ML-r²SCAN+rVV10 with HSE06 band edges predicts that Fm-3m NiO(100) on Fm-3m KF(100) has a valence offset (film less substrate) of 3.73 eV.
ML-r²SCAN+rVV10 gives Cd2Zn3 intermetallic (space group Fdd2) an estimated band gap of 0.00 eV.
ML-GW (G0W0 from r²SCAN) gives the sodium lithium lutetium oxide NaLiLu2O4 (space group Pbcm) an estimated band gap of 6.51 eV.
ML-r²SCAN predicts that cobalt(II) iodate (space group P2_1) has a formation energy of -0.53 eV per atom.
ML-r²SCAN gives Sr2CdO2I2 (space group Immm) (remark: without LO-TO splitting) a highest zone-center phonon of 512 cm⁻¹.
ML-HSE06 on a learned potential's paths gives selenium diffusion via vacancies in manganese zirconium selenide MnZrSe3 (space group Pnma) (ion charge: -2, path: the easiest) a migration barrier of 1.02 eV.
ML-r²SCAN with HSE06 band edges gives the V3Pt/AlN(0001) contact (remark: this method failed a lab check) an electron barrier of 2.61 eV.
ML-r²SCAN gives palladium monotelluride (space group R3m) an estimated band gap of 0.00 eV.
ML-r²SCAN and r²SCAN+rVV10 gives SrC2O4·3H2O (space group P-1) an electronic permittivity of 2.38.
ML-HSE06 + SOC gives the interface of Hg0.5Zn0.5Se with AlAs0.8125P0.1875, coherently strained to (001)-oriented GaP (remark: this method failed a lab check) an electron barrier from the first layer into the second of 0.69 eV.
ML-r²SCAN+rVV10 with HSE06 band edges predicts that monolayer ZrNCl on Pd(111) (remark: this method failed a lab check) has an electron barrier of 0.27 eV.
ML-r²SCAN with HSE06 band edges predicts that the TaPd2/Si(111) contact (remark: this method failed a lab check) has an electron barrier of 0.60 eV.
ML-r²SCAN+rVV10 with HSE06 band edges predicts that Au(111)/La2O3(0001) has an electron barrier of 3.20 eV.
ML-r²SCAN gives a neutral nickel vacancy defect in yttrium nickel hafnium germanide YNiHf4Ge2 (space group R-3m) (Ni-rich) a formation energy of 1.90 eV.
an ML model of a dielectric-dependent hybrid + SOC predicts that the interface of KNbO3 with Sr0.5Pb0.5Hf0.75Ti0.25O3, coherently strained to (001)-oriented PbHfO3 (remark: this method failed a lab check) has an electron barrier from the first layer into the second of 1.38 eV.
an ML model of a dielectric-dependent hybrid + SOC predicts that AgTa0.75Nb0.25O3/PbSn0.5Ti0.5O3 on KSbO3(001) (remark: this method failed a lab check) has an electron barrier from the first layer into the second of 0.50 eV.